Surrogate-model predictions

[ML-r2SCAN+rVV10] Pm-3m NbRh3(100) on F-43m ZnS(100) (remark: this method failed a lab check: work of separation): work of separation = 2.7 J m-2
[ML-r2SCAN+rVV10] rhombohedral PdCoO2(01-12) on top of fcc Co(100): work of separation = 3 J m-2
[ML-r2SCAN+rVV10] TiC(001) (rock salt structure) with a Rh(111) overlayer (remark: this method has passed no lab check, and failed one on pairs that react): work of separation = 3.6 J m-2
[ML-r2SCAN+rVV10] Cmc21 MoP2(010) on Pbcn Mo2C(010): work of separation = 3.2 J m-2
[ML-r2SCAN+rVV10] rhombohedral RbSmO2(0001) on top of cubic BeSe(111)A: work of separation = 0.4 J m-2
[ML-r2SCAN+rVV10] B2 TiRe(110) on top of α-Al(100): work of separation = 4.3 J m-2
[ML-r2SCAN+rVV10] trigonal Ag2F(01-11) on top of 2H-AgAlO2(10-10) (remark: this method failed a lab check: work of separation): work of separation = 1.1 J m-2
[ML-r2SCAN+rVV10] L12 NbRh3(100) on top of tetragonal BaMoO4(001) (remark: this method failed a lab check: work of separation): work of separation = 1.8 J m-2
[ML-r2SCAN+rVV10] D03 LaMg3(110) on top of cubic TaIr3(110): work of separation = 4 J m-2
[ML-r2SCAN+rVV10] cubic Fe(110) on top of rock-salt KH(100) (remark: this method failed a lab check: work of separation): work of separation = 0.4 J m-2
[ML-r2SCAN+rVV10] hexagonal BaAg5(10-10) on top of cubic ZrC(100): work of separation = 1.4 J m-2
[ML-r2SCAN+rVV10] orthorhombic NiSi(001) on top of cubic BaMoO3(100): work of separation = 2 J m-2
[ML-r2SCAN+rVV10] Pca21 HfO2(100) on Ibam Ba2ZnSb2(010): work of separation = 0.9 J m-2
[ML-r2SCAN+rVV10] face-centered cubic Ni(100) on top of rhombohedral RbHoSe2(10-14) (remark: this method failed a lab check: work of separation): work of separation = 1.5 J m-2
[ML-r2SCAN+rVV10] I4/mcm Hf2Ge(101) on I4/mmm Y2BiO2(103): work of separation = 1.7 J m-2
[ML-r2SCAN+rVV10] TaN(10-10) [P-62m] on top of orthorhombic YGe3(021): work of separation = 2.6 J m-2